Na14Ca2O9 [No. 147], T = 300 K
functional: ML-DFT (r2SCAN)
lattice thermal conductivity without isotope scattering: 3 W m-1 K-1

CoFe2Te3 [Pmmn]
functional: ML-r2SCAN and r2SCAN+rVV10
electronic dielectric constant: 13

Rh44Si26Te30 glass
functional: ML-DFT (r2SCAN)
remark: a learned potential made the glass
εs: 18

TiTe2O8 [No. 163], (0001) face, from the bulk band edges
functional: ML-hybrid DFT (HSE06)
ionization energy: 10.3 eV

CsAu2Te2 [C2/m, monoclinic], interchange of one Te atom and one Au atom, charge: 0
functional: ML-r2SCAN+rVV10
total energy change on exchanging the positions of two nearby atoms: 1.5 eV

AlN [F-43m], N on Al's site, in the growth that favours it most
functional: ML-r2SCAN with HSE06 band edges
remark: further charges may be stable
formation energy with the Fermi level at midgap: 8.4 eV

Al0.68Si0.32OxNy glass (N/(N+O) = 0.55)
functional: ML-r2SCAN+rVV10
remark: a learned potential made the glass
energy of formation: -2.1 eV atom⁻¹

interface of Ag0.5K0.5SbO3 with KSb0.5Nb0.5O3 on SrTiO3(001)
functional: an ML model of a dielectric-dependent hybrid with spin–orbit coupling
remark: this method failed a lab check
barrier height for holes going from the first layer to the second layer: 1.0 eV

MgMnTe2O [C2/c], (001) surface
functional: ML-r2SCAN+U
surface energy σ: 0.2 J/m2

I4/m Ba2CaWO6(001) deposited on R-3m Sb2Te2Se(0001)
functional: ML-r2SCAN+rVV10 with HSE06 band edges
barrier height for holes going from the film to the substrate: -2.0 eV

CsRbGeS3 [No. 12]
functional: ML-r2SCAN+rVV10
formation energy from the elements: -1.1 eV atom⁻¹

SrZn3O4 [R-3]
functional: ML-DFT (r2SCAN)
electronic dielectric constant: 4.0